Neural-network predictions for possibly hypothetical materials.

formula, symmetry, case, theory, surface energy σ [J m⁻²]
Pd₃Se₈ (101̄1) surface, R3̄, -, ML-RPBE, 0.12
CuAgHg₂As₂S₆ (010) surface, Cc, -, ML-r2SCAN+rVV10, 0.44
MgPd₄Sn₂ (112̄0) surface, R3̄, -, ML-r2SCAN meta-GGA, 1.07
Na2O, I41/amd, (101) surface, ML-r2SCAN meta-GGA, 0.41
GaAl4As5, I-4m2, (001) surface, ML-r2SCAN+rVV10, 1.16
Eu₂Ni₃B₅ (100) surface, C2, -, ML-r2SCAN meta-GGA, 1.62
Ca₃(SO₄)₂(SeO₄), I4₁/amd, (101)-oriented surface, ML-r2SCAN meta-GGA, 0.48
Na₃SiP₂ (111) surface, C2/c, -, ML-r2SCAN+rVV10, 0.51
LiMgAlS₃ (010) surface, Cc, -, ML-r2SCAN meta-GGA, 0.60
Bi₃Te₂S₂ (101̄) surface, C2/m, -, ML-r2SCAN+rVV10, 0.25
CuRhAsSe₂ (130) surface, Cmc2₁, -, ML-r2SCAN meta-GGA, 0.61
Si₃As₄Te₃ (0001) surface, R3m, -, ML-r2SCAN+rVV10, 0.19
SmTa₂Ge₂ (100) surface, I4/mmm, -, ML-r2SCAN meta-GGA, 1.96
BaPtCoO (101) surface, P4/nmm, -, ML-r2SCAN meta-GGA, 0.71
BaGeAsS (112̄0) surface, R3m, -, ML-r2SCAN+rVV10, 0.51
La3Co3Bi, P21/m, (210) surface, ML-r2SCAN meta-GGA, 0.74